## FO₄U₂ (Cc)
ML-r2SCAN+U results
bulk modulus B: 136 GPa

## CaCoO₄Si (P4₁22)
ML-r2SCAN+U results
bulk modulus B: 155 GPa

## Ag₂SrZn₄ (P4₂/mnm)
ML-r²SCAN results
bulk modulus B: 67 GPa

## CaSr₃Zn₄ (P4/mmm)
ML-r²SCAN results
bulk modulus B: 29 GPa

## Cd₂O₄Ti (C2/m)
ML-r²SCAN results
bulk modulus B: 125 GPa

## Ru₃Te₈ (R3̄)
ML-r²SCAN results
bulk modulus B: 80 GPa

## Zr4ScCuAg4Pt2 (P4/nmm)
ML-r²SCAN results
bulk modulus B: 131 GPa

## Ag₇In₈Mo₁₂Sc₄Sr₃ (Cmm2)
ML-r²SCAN results
bulk modulus B: 89 GPa

## Na2Mn (I4/mcm)
ML-r²SCAN results
bulk modulus B: 15 GPa

## F₉NaSrV₂ (P6₃mc)
ML-r2SCAN+U results
bulk modulus B: 52 GPa

## pabstite (BaO₉Si₃Sn)
ML-r²SCAN results
bulk modulus B: 118 GPa

## Ca₂Ga₃GePt₂ (Cm)
ML-r²SCAN results
bulk modulus B: 74 GPa